Predictions of a model fitted to DFT for real and hypothetical materials (not calculations).

Formula; Space group; Method; Room-temperature resistivity [μΩ-cm]
InFe7Co24Sb2; Fm-3m; ML-DFT (r2SCAN); 19.4
MgNiGe; P4/nmm; ML-DFT (r2SCAN); 16.8
Ti2InSnC; R3m, no. 160; ML-DFT (r2SCAN); 17.9
Tm3Ge6Te13As5; R-3m, no. 166; ML-DFT (r2SCAN); 126
Sc3In2; I4/mmm, no. 139; ML-PBEsol + spin-orbit coupling; 41.6
Nb3Ni; R-3c, no. 167; ML-PBEsol + spin-orbit coupling; 96
Ti4Ir5Si3; P2/m, no. 10; ML-DFT (PBEsol); 99
La3Ge2Pd11C6; Immm; ML-DFT (r2SCAN); 94
Ti12Be16Hg2CN; P-43m; ML-DFT (r2SCAN); 73
Ta15Fe6W4C5; P1, no. 1; ML-DFT (r2SCAN); 103
NaAu3B; P6/mmm, no. 191; ML-DFT (r2SCAN); 20.5
Ti3VCr3SnSe11; P-4, no. 81; ML-DFT (r2SCAN); 169
FePd2Pt3; Cmmm, no. 65; ML-DFT (r2SCAN); 8.4
Ru3OsZr4; R-3m, no. 166; ML-DFT (r2SCAN); 5.4
Ti3Pd7; P4/mmm, no. 123; ML-DFT (PBEsol); 37.9
ThMg2CrC2N2; P63/mmc, no. 194; ML-DFT (r2SCAN); 74